# A fitted model's guesses for real and hypothetical materials (not first-principles results)

ML-HSE06 with spin-orbit coupling where it matters, averaged at 300 K, over all directions gives SrHf₄N₆ [No. 15] an average effective mass of holes with the HSE06 hybrid functional of 0.99 m_e.
ML-r2SCAN+rVV10 gives Cs₃OCl [No. 62] a hole effective mass of 6.4 m_e.
ML-r2SCAN predicts that CaBO₂(OH) [No. 14] has a hole effective mass of 4.7 m_e.
ML-r2SCAN+rVV10 gives NaSrBiO₃ [No. 14] a hole effective mass of 2.58 m_e.
ML-r2SCAN gives Ra₃SrGd₃Pa₃Sb₂O₂₁ [No. 1] a hole effective mass of 3.4 m_e.
ML-r2SCAN gives CaSc2S4 [I-42d] a hole effective mass of 0.86 m_e.
ML-HSE06 with spin-orbit coupling where it matters, averaged at 300 K, over all directions predicts that Mg₂ZnTe₃ [No. 36] (carriers: holes) has an average effective mass of holes with the HSE06 hybrid functional of 0.81 m_e.
ML-r2SCAN+rVV10 gives C6Li9NO5S [P21] a hole effective mass of 5.3 m_e.
ML-HSE06 with spin-orbit coupling where it matters, averaged at 300 K, over all directions predicts that BaMgTi₂Ag₄O₈ [No. 57] (carriers: holes) has an average effective mass of holes with the HSE06 hybrid functional of 1.78 m_e.
ML-r2SCAN predicts that Zn2GaV3O11 [P-1] has a hole effective mass of 5.5 m_e.
ML-r2SCAN+rVV10 predicts that O₆H₄B₃Cl [No. 2] has a hole effective mass of 10.5 m_e.
ML-r2SCAN+rVV10 predicts that CsAlP₂SeS₆ [No. 5] has a hole effective mass of 2.29 m_e.
ML-r2SCAN predicts that YHf₂VO₈ [No. 121] has a hole effective mass of 2.72 m_e.
ML-r2SCAN+U predicts that MnPtF₆ [No. 148] has a hole effective mass of 6.4 m_e.
ML-r2SCAN gives SrCaAg₂P₂ [No. 6] a hole effective mass of 0.206 m_e.
ML-r2SCAN predicts that GaB3 [Imma] has a hole effective mass of 0.42 m_e.
ML-r2SCAN+U predicts that Na₄Co₆Te₅Br₂O₁₈ [No. 55] has a hole effective mass of 7.0 m_e.
ML-r2SCAN+rVV10 gives CsTlPdBr₄ [No. 47] a hole effective mass of 2.21 m_e.
ML-r2SCAN gives HgB₄O₆F₂ [No. 9] a hole effective mass of 7.1 m_e.
ML-r2SCAN+U predicts that Ga2MnO2(BO3) [Pbam] has a hole effective mass of 5.2 m_e.
ML-r2SCAN+rVV10 gives RbSb4O6Cl [P6/mmm] a hole effective mass of 1.35 m_e.
ML-r2SCAN gives Rb2Cu2ThS4 [C2/m] a hole effective mass of 1.44 m_e.
ML-r2SCAN+rVV10 predicts that Tl2MnCl4 [P21/m] has a hole effective mass of 2.85 m_e.
ML-HSE06 with spin-orbit coupling where it matters, averaged at 300 K, over all directions predicts that RbCuSe₄ [No. 25] (carriers: holes) has an average effective mass of holes with the HSE06 hybrid functional of 1.55 m_e.
ML-r2SCAN+U predicts that Y₄NiH₃W₃SeO₁₉ [No. 62] has a hole effective mass of 10.9 m_e.
ML-HSE06 with spin-orbit coupling where it matters, averaged at 300 K, over all directions gives Ag₂HgSiTeSe₃ [No. 8] an average effective mass of holes with the HSE06 hybrid functional of 0.63 m_e.
ML-r2SCAN, averaged at 300 K, over all directions predicts that C₁₉H₁₉FeN [No. 2] has an avg. mh* of 28.5 m_e.
ML-r2SCAN predicts that AcSi₂TaO₈ [No. 119] has a hole effective mass of 2.55 m_e.
ML-r2SCAN+U predicts that Co₂VO₃(PO₄) [No. 8] has a hole effective mass of 5.5 m_e.
ML-r2SCAN+rVV10 predicts that Mg₂H₂₄C₁₀S₉N₄O₉ [No. 20] has a hole effective mass of 7.0 m_e.
ML-r2SCAN+U+rVV10 predicts that Tl₄DyI₆ [No. 66] has a hole effective mass of 1.74 m_e.
ML-r2SCAN+rVV10 predicts that Hf2SiN4 [Pca21] has a hole effective mass of 1.14 m_e.